ML-r2SCAN+rVV10 with HSE06 band edges predicts that P42/mnm IrO2(110) on I4/mcm Ba3SiO5(112) (remark: this method failed a lab check) has an n-type Schottky barrier of 4.2 eV.
ML-r2SCAN+rVV10 with HSE06 band edges predicts that cubic nickel disilicide (110) on a tetragonal tin monoxide (001) substrate (remark: this method failed a lab check) has an n-type Schottky barrier of -0.3 eV.